Properties predicted by machine learning for known or invented materials (not first-principles results)

monolayer WSe2 on Re(0001) by ML-r2SCAN+rVV10 → unrelaxed work of separation 1.17 J/m²
Ca₃Al₂N₄ (Pnna, no. 52) by ML-HSE06 → electronic permittivity 4.74
Pt(001) on Li2O(111) (antifluorite structure) by ML-r2SCAN+rVV10 with HSE06 band edges → electron barrier 4.66 eV
HICl₄ (C2/c, no. 15) by ML-r2SCAN+rVV10 → electron effective mass 2.10 electron masses